Estimates for ideal, clean interfaces

ML-r2SCAN+rVV10 run on film of hexagonal Hf(0001) on rhombohedral RbYS₂(101̄4) (remark: this method failed a lab check: work of separation) finished: separation work = 1.12 J m⁻²
ML-r2SCAN+rVV10 run on Fm-3m Au(111) on P6/mmm TiB2(10-12) finished: separation work = 3.19 J m⁻²
ML-r2SCAN+rVV10 run on film of CsCl-type SmRh(111) on tetragonal TiAl₃(101) finished: separation work = 3.73 J m⁻²
ML-r2SCAN+rVV10 run on film of hexagonal ScB₂(101̄1) on hexagonal La₁₀Si₈O₃(101̄0) finished: separation work = 2.24 J m⁻²
ML-r2SCAN+rVV10 run on film of rock-salt HoS(100) on orthorhombic KAuO₂(010) (remark: this method failed a lab check: work of separation) finished: separation work = 0.42 J m⁻²
ML-r2SCAN+rVV10 run on P-3m1 PtTe2(0001) on Pm-3m HoHg(111) finished: separation work = 1.95 J m⁻²
ML-r2SCAN+rVV10 run on P63/mmc Nd(0001) on P4/mmm TiAl(101) finished: separation work = 2.65 J m⁻²
ML-r2SCAN+rVV10 run on film of hexagonal Hf(0001) on cubic YPd₃(111) finished: separation work = 3.8 J m⁻²
ML-r2SCAN+rVV10 run on film of hexagonal NiSb(101̄0) on cubic TmMg(110) finished: separation work = 2.81 J m⁻²
ML-r2SCAN+rVV10 run on film of tetragonal Zn₃P₂(001) on cubic Cu₃TaSe₄(100) finished: separation work = 0.78 J m⁻²
ML-r2SCAN+rVV10 run on film of cubic KBr(100) on sillenite Bi₁₂SiO₂₀(100) finished: separation work = 0.4 J m⁻²
ML-r2SCAN+rVV10 run on film of MAX-phase Ti₂AlN(101̄0) on orthorhombic BaZnOS(110) (remark: this method failed a lab check: work of separation) finished: separation work = 1.88 J m⁻²
ML-r2SCAN+rVV10 run on film of cubic PrN(100) on cubic BaF₂(111) finished: separation work = 0.56 J m⁻²
ML-r2SCAN+rVV10 run on Cmcm CrB(010) on Fm-3m SrTe(100) (remark: this method failed a lab check: work of separation) finished: separation work = 1.28 J m⁻²
ML-r2SCAN+rVV10 run on film of β-WP₂(111) on TaN(101̄0) (P6̄m2) finished: separation work = 1.89 J m⁻²
ML-r2SCAN+rVV10 run on film of rutile IrO₂(110) on orthorhombic TlI(010) (remark: this method failed a lab check: work of separation) finished: separation work = 1.01 J m⁻²
ML-r2SCAN+rVV10 run on Fd-3m TiW(100) [bcc (100)] on Pa-3 MgTe2(100) (remark: this method failed a lab check: work of separation) finished: separation work = 2.52 J m⁻²
ML-r2SCAN+rVV10 run on P63/mmc MnBi(10-10) on P6/mmm VB2(10-11) finished: separation work = 1.64 J m⁻²
ML-r2SCAN+rVV10 run on film of cubic CoAl(110) on cubic In₂O₃(110) (remark: this method failed a lab check: work of separation) finished: separation work = 2.25 J m⁻²
ML-r2SCAN+rVV10 run on Pm-3m TiRu(110) on P63/mmc BaAgP(10-12) (remark: this method failed a lab check: work of separation) finished: separation work = 2.23 J m⁻²
ML-r2SCAN+rVV10 run on film of cubic ScPd₃(111) on perovskite LaRhO₃(110) (remark: this method failed a lab check: work of separation) finished: separation work = 2.98 J m⁻²
ML-r2SCAN+rVV10 run on film of tetragonal Nb₅Ge₃(211) on tetragonal Ta₂Si(101) finished: separation work = 3.52 J m⁻²
ML-r2SCAN+rVV10 run on film of fcc Co(100) on B2 HoMg(100) finished: separation work = 3.21 J m⁻²
ML-r2SCAN+rVV10 run on I4/mmm TiGa3(101) on P63/mmc Nb2AlC(0001) finished: separation work = 3.98 J m⁻²